Task: estimate the ML-HSE06+SOC result for the GaSb0.9375As0.0625–Mg0.625Zn0.375Te heterointerface, pseudomorphic on GaSb(001).
Answer: estimated E_g(first layer) 0.495 eV

Task: estimate the ML-HSE06+SOC result for the GaAs–Hg0.0625Mg0.9375S0.625Se0.375 heterointerface, pseudomorphic on GaAs(110).
Answer: estimated E_g(first layer) 1.29 eV

Task: estimate the ML-HSE06+SOC result for InAs0.125P0.875/AlP0.3125Sb0.6875 on InP(001).
Answer: estimated E_g(first layer) 1.23 eV

Q: What does ML-HSE06+SOC give for the GaSb0.75As0.25–Ga0.75Al0.25As heterointerface, pseudomorphic on In0.6875Ga0.3125As(001)?
A: The estimated E_g(first layer) is 0.59 eV.

Q: What does ML-HSE06+SOC give for the In0.1875Ga0.8125As0.4375Sb0.5625–AlSb0.5625As0.4375 heterointerface, pseudomorphic on InP(001)?
A: The estimated E_g(first layer) is 0.541 eV.

Task: estimate the ML-HSE06+SOC result for the Cd0.625Hg0.375S–In0.625Ga0.375As0.5P0.5 heterointerface, pseudomorphic on Al0.9375Ga0.0625As(110).
Answer: estimated E_g(first layer) 1.35 eV

Q: What does ML-HSE06+SOC give for the MgS–Ga0.875In0.125P heterointerface, pseudomorphic on Si0.09375Ge0.90625(001)?
A: The estimated E_g(first layer) is 4.32 eV.

Task: estimate the ML-HSE06+SOC result for the Al0.375In0.625As–Al0.75In0.25As heterointerface, pseudomorphic on Zn0.375Cd0.625Se(001).
Answer: estimated E_g(first layer) 1.13 eV

Q: What does ML-HSE06+SOC give for the Ga0.5Al0.5As–Al0.0625Ga0.9375As0.5P0.5 heterointerface, pseudomorphic on GaAs(001)?
A: The estimated E_g(first layer) is 1.95 eV.

Task: estimate the ML-HSE06+SOC result for Si0.03125Ge0.96875/Si0.84375Ge0.15625 on Si(001).
Answer: estimated E_g(first layer) 0.478 eV

Q: What does ML-HSE06+SOC give for Al0.5625Ga0.4375As0.6875Sb0.3125/In0.25Al0.75As0.4375Sb0.5625 on In0.625Al0.375As(001)?
A: The estimated E_g(first layer) is 1.33 eV.

Task: estimate the ML-HSE06+SOC result for Al0.875Ga0.125Sb/In0.4375Al0.25Ga0.3125As0.4375Sb0.5625 on In0.625Al0.375As(001).
Answer: estimated E_g(first layer) 1.12 eV

Task: estimate the ML-HSE06+SOC result for the CdTe0.9375Se0.0625–MgTe heterointerface, pseudomorphic on CdTe(001).
Answer: estimated E_g(first layer) 1.20 eV

Q: What does ML-HSE06+SOC give for In0.4375Al0.5625Sb/Hg0.1875Cd0.8125Se on GaSb(001)?
A: The estimated E_g(first layer) is 1.12 eV.

Q: What does ML-HSE06+SOC give for In0.25Ga0.75Sb/In0.875Al0.125Sb on InSb(110)?
A: The estimated E_g(first layer) is 0.084 eV.

Q: What does ML-HSE06+SOC give for the InAs–ZnTe0.8125S0.1875 heterointerface, pseudomorphic on InP(001)?
A: The estimated E_g(first layer) is 0.325 eV.

Q: What does ML-HSE06+SOC give for the In0.1875Ga0.8125P0.625Sb0.375–Ge0.1875Si0.8125 heterointerface, pseudomorphic on Si0.71875Ge0.28125(001)?
A: The estimated E_g(first layer) is 0.85 eV.

Task: estimate the ML-HSE06+SOC result for In0.875Ga0.125P/In0.1875Al0.8125As0.375P0.3125Sb0.3125 on InP(001).
Answer: estimated E_g(first layer) 1.35 eV

Q: What does ML-HSE06+SOC give for the GaP0.875As0.125–Ga0.625In0.375P heterointerface, pseudomorphic on GaAs(001)?
A: The estimated E_g(first layer) is 1.59 eV.

Q: What does ML-HSE06+SOC give for the In0.1875Al0.125Ga0.6875As–Ga0.5625In0.4375As heterointerface, pseudomorphic on InP(001)?
A: The estimated E_g(first layer) is 0.82 eV.

Q: What does ML-HSE06+SOC give for the Al0.5In0.5As–Ga0.6875In0.3125P heterointerface, pseudomorphic on InAs0.0625P0.9375(001)?
A: The estimated E_g(first layer) is 1.42 eV.

Task: estimate the ML-HSE06+SOC result for the Ga0.8125Al0.1875N–Al0.8125In0.1875N heterointerface, pseudomorphic on Al0.1875Ga0.8125N(0001).
Answer: estimated E_g(first layer) 3.62 eV

Q: What does ML-HSE06+SOC give for In0.125Al0.6875Ga0.1875N/GaN on In0.125Ga0.875N(0001)?
A: The estimated E_g(first layer) is 3.76 eV.

Task: estimate the ML-HSE06+SOC result for In0.75Ga0.25As0.4375P0.5625/Cd0.4375Mg0.5625S on InP(001).
Answer: estimated E_g(first layer) 1.01 eV

Task: estimate the ML-HSE06+SOC result for the InAs–In0.25Al0.75As0.1875Sb0.8125 heterointerface, pseudomorphic on GaSb(001).
Answer: estimated E_g(first layer) 0.262 eV

Q: What does ML-HSE06+SOC give for the GaAs–In0.5625Al0.375Ga0.0625P heterointerface, pseudomorphic on GaAs(001)?
A: The estimated E_g(first layer) is 1.30 eV.

Q: What does ML-HSE06+SOC give for the Ga0.625Al0.375Sb–Al0.3125Ga0.6875As0.4375Sb0.5625 heterointerface, pseudomorphic on GaAs(110)?
A: The estimated E_g(first layer) is 0.434 eV.

Task: estimate the ML-HSE06+SOC result for the Ga0.1875In0.8125As–Al0.6875In0.3125As heterointerface, pseudomorphic on InAs0.25P0.75(001).
Answer: estimated E_g(first layer) 0.410 eV

Q: What does ML-HSE06+SOC give for the Ga0.5625In0.4375Sb–AlSb0.375As0.625 heterointerface, pseudomorphic on InAs(001)?
A: The estimated E_g(first layer) is 0.330 eV.

Q: What does ML-HSE06+SOC give for the Ga0.6875In0.3125P–GaSb0.25P0.75 heterointerface, pseudomorphic on Al0.3125Ga0.6875As(001)?
A: The estimated E_g(first layer) is 1.94 eV.

Task: estimate the ML-HSE06+SOC result for the In0.0625Al0.0625Ga0.875Sb–Hg0.1875Cd0.8125S0.375Se0.625 heterointerface, pseudomorphic on GaSb(001).
Answer: estimated E_g(first layer) 0.60 eV

Task: estimate the ML-HSE06+SOC result for the CdTe0.375S0.625–CdTe0.3125S0.6875 heterointerface, pseudomorphic on ZnTe(001).
Answer: estimated E_g(first layer) 1.28 eV